Output of a DFT surrogate for materials that may not exist (not simulated directly)

According to ML-DFT-r2SCAN, Fe4Al2C [I4/mmm] has a resistivity at 300 K of 58 μΩ cm.

According to ML-DFT-r2SCAN, Al4 Ir1 Mg1 Sm1 [P4/mmm] has a resistivity at 300 K of 17 μΩ cm.

According to ML-DFT-PBEsol, Pt2 Sc1 [Fd$\bar{3}$m] has a resistivity at 300 K of 47 μΩ cm.

According to ML-DFT-PBEsol, ordered TbGe0.25Si0.75 [Pmm2] has a resistivity at 300 K of 26 μΩ cm.

According to ML-DFT-r2SCAN, Ru3 Sn1 [Pm$\bar{3}$m] has a resistivity at 300 K of 29 μΩ cm.

At the ML-DFT-r2SCAN level, Rh5In3 [P63/mcm] shows a resistivity at 300 K of 45 μΩ cm.

According to ML-DFT-r2SCAN, TiNbCP [P-3m1] has a resistivity at 300 K of 24 μΩ cm.

According to ML-DFT-PBEsol, Fe3 Os9 Ru4 [I$\bar{4}$m2] has a resistivity at 300 K of 39 μΩ cm.

According to ML-DFT-r2SCAN, Ge2 Mg1 Nd1 [Cmcm] has a resistivity at 300 K of 36 μΩ cm.

At the ML-DFT-PBEsol level, Ag1 Ba4 Pt1 Se5 [P4/mmm] shows a resistivity at 300 K of 83 μΩ cm.

According to ML-DFT-r2SCAN, Ga7 Mg8 Pd6 [P$\bar{6}$] has a resistivity at 300 K of 21 μΩ cm.

At the ML-PBEsol with spin–orbit coupling level, La4 Pt4 Si9 Y3 [P2/m] shows a resistivity at 300 K of 71 μΩ cm.

According to ML-DFT-r2SCAN, Sc2Si [Fmmm] has a resistivity at 300 K of 71 μΩ cm.

At the ML-DFT-r2SCAN level, DyMgMnInGaAg7 [Pmm2] shows a resistivity at 300 K of 24 μΩ cm.

At the ML-DFT-r2SCAN level, Fe25 Mo4 [I$\bar{4}$3m] shows a resistivity at 300 K of 67 μΩ cm.

According to ML-DFT-PBEsol, Be1 Na3 P1 [P4/nmm] has a resistivity at 300 K of 14 μΩ cm.